Output of a DFT surrogate for possibly hypothetical materials (not calculations).

We ran ML-r2SCAN+rVV10 on ZnAl31As31Po (R3m) and found that its electron effective mass m* is 0.33 m0.

When Mg$_8$Bi$_2$Te$_5$ (I$\bar{4}$m2, no. 119) is calculated with ML-r2SCAN+rVV10, the electron effective mass m* is 0.192 m0.

When CdIn2SnAs4 (I-42m) is calculated with ML-HSE06 with spin-orbit coupling where it matters, over all directions, the electron effective mass m* is 0.050 m0.

We ran ML-r2SCAN+rVV10 on SrLaAgSeS2 (Cmcm) and found that its electron effective mass m* is 0.99 m0.

We ran ML-r2SCAN+rVV10 on Cu3TaTe4 (P-43m) and found that its electron effective mass m* is 0.98 m0.

When ScKSiO$_4$ (P31c, no. 159) is calculated with ML-DFT-r2SCAN, the electron effective mass m* is 0.92 m0.

When SnCsTeSe$_2$ (P$\bar{1}$, no. 2) is calculated with ML-r2SCAN+rVV10, the electron effective mass m* is 0.52 m0.

We ran ML-DFT-r2SCAN on CoBeLa$_3$S$_7$ (P6$_3$, no. 173) and found that its electron effective mass m* is 3.8 m0.

When Na$_2$PH (Cmcm, no. 63) is calculated with ML-DFT-r2SCAN, the electron effective mass m* is 0.33 m0.

When Cr$_2$Sc$_4$O$_9$ (P$\bar{3}$c1, no. 165) is calculated with ML-DFT-r2SCAN, the electron effective mass m* is 7.2 m0.

When C$_{16}$H$_{14}$N$_2$O$_3$S (P$\bar{1}$, no. 2) is calculated with ML-r2SCAN+rVV10, the electron effective mass m* is 7.8 m0.

When BaAg$_2$SiO$_4$ (C222$_1$, no. 20) is calculated with ML-HSE06 with spin-orbit coupling where it matters, the electron effective mass m* is 0.48 m0.

We ran ML-DFT-r2SCAN on Cr$_2$AgNa$_3$O$_8$ (P$\bar{3}$m1, no. 164) and found that its electron effective mass m* is 6.5 m0.

When HfH$_{28}$C$_{20}$N$_8$O$_6$ (P$\bar{3}$, no. 147) is calculated with ML-r2SCAN+rVV10, the electron effective mass m* is 7.7 m0.

We ran ML-r2SCAN+rVV10 on Th(H2AsO4)(AsO4) (P21/c, no. 14) and found that its electron effective mass m* is 0.64 m0.

We ran ML-r2SCAN+rVV10 on Ra$_2$NCl (R$\bar{3}$m, no. 166) and found that its electron effective mass m* is 0.48 m0.

We ran ML-DFT-r2SCAN on silver ditungstate (C2/m, no. 12) and found that its electron effective mass m* is 1.48 m0.

We ran ML-DFT-r2SCAN on Ga$_2$In$_4$Cd$_2$Sb$_4$S$_5$ (R3m, no. 160) and found that its electron effective mass m* is 0.090 m0.

We ran ML-r2SCAN+U on SnVF5 (Immm) and found that its electron effective mass m* is 19.8 m0.

When Cs$_{16}$H$_8$I$_7$BrO$_8$ (Pc, no. 7) is calculated with ML-r2SCAN+rVV10, the electron effective mass m* is 0.43 m0.

We ran ML-r2SCAN+rVV10 on K3RbLi4Th2Se8 (Fmm2, no. 42) and found that its electron effective mass m* is 1.04 m0.

We ran ML-DFT-r2SCAN on In2Ag2HNF6 (P-1, no. 2) and found that its electron effective mass m* is 0.51 m0.

When Ag$_2$BaTe$_2$ (P$\bar{3}$m1, no. 164) is calculated with ML-r2SCAN+rVV10, the electron effective mass m* is 0.166 m0.

When C$_{12}$H$_{14}$NaN$_7$O$_3$ (C2/c, no. 15) is calculated with ML-r2SCAN+rVV10, the electron effective mass m* is 7.5 m0.